Estimates, from a fitted model

For each compound: ML-estimated volume per atom [Å³]; ML-estimated shear modulus [GPa]; ML-estimated highest phonon frequency [cm⁻¹]
SrSm2S4 25 34 307
SrLa2O4 16.7 48 549
Sr2Zn3(PO4)2(CrO3)2 12.4 38 1135
Se2As2O9 13.4 31 936
Na6Eu2Ge3F24 13.4 20 632
Sr3Ti2Bi6O16 14.8 41 752
Rb2C4NO2 17.9 8 2419
Ti2Al6Si4Pt (R-3m) 16.5 64 437
Ba2HAs 31 18 640
LiCeSb2 26 29 276
Ge4K3Ni 28 13 333
Ba2Si(NBr)2 24 17 979
H16Hf6N2Se5Sn2 13.9 26 1769
In2NiAu4 17.4 33 188
K3Ti2AsS11 24 12 505
AgF6W 16.1 6.7 674